Throughout this document, values are a machine-learned model's estimates of what the named functional would produce, not calculations or measurements. Some random noise has been added.

For the work of adhesion (energy per area to part the interface into relaxed surfaces, leaving the impurity where the energy is lower) for Na (110)/ruthenium diboride-type OsB2 (110) with H at an areal density of 9.0 nm^-2 between film and substrate (remark: this method has passed no lab check, and failed one on pairs that react), the ML-r2SCAN+rVV10 value is 1.5 J/m2.
The short answer is that the ML-DFT (r2SCAN) work of adhesion (energy per area to part the interface into relaxed surfaces, leaving the impurity where the energy is lower) for Mg (0001) on FeB-type TiB (101) with 0.92 ML of O between them (remark: not checked against measurements) is 0.97 J/m2.
Modelling the Ru (0001)-on-molybdite-type MoO3 (100) interface carrying H at 0.89 monolayer coverage (remark: this method failed a lab check: a work of adhesion's change between two substrates) with ML-r2SCAN+rVV10, one finds that the relaxed adhesion energy (work per area to split the interface, minimized over which surface keeps the impurity) is about 0.5 J/m2.
The table lists the ML-r2SCAN+rVV10 relaxed separation work (lower of the values for leaving the impurity on the film or on the substrate) for Ru (0001)/fluorite-type SrF2 (111) with 8.7e14 S atoms per square centimetre between film and substrate (remark: this method failed a lab check: a work of adhesion's change between two substrates) as 0.3 J/m2.
What does ML-hybrid DFT (HSE06) give for the E$_{bind}$ for neutral pair from neutral constituents (energy cost of separating the pair) of the cobalt-tellurium pair (CoGa–TeO) in IGZO (P2/m, an ordered alloy)? 1.63 eV.
